Calculated results with some random noise added

compound, symmetry, system, functional, remark, result
zinc-blende InP, F-43m, Sn on In's site next to Zn on In's site, approximate HSE06 hybrid DFT, -, pair binding energy (> 0 is attractive) for Sn(In)⁺ + Zn(In)⁻ -> (Sn(In)–Zn(In))⁰ 0.32 eV
La2O3, P-3m1, "Cr migration by the interstitial mechanism, hexagonal, charge +3, unpaired electrons: 3", approximate HSE06 hybrid DFT, "The lowest form's or the saddle's largest moves, in the smaller cell and then in HSE06, add up to over 0.8 Å, so HSE06's value is less sure", 2D migration barrier in the (0 0 1) plane 1.42 eV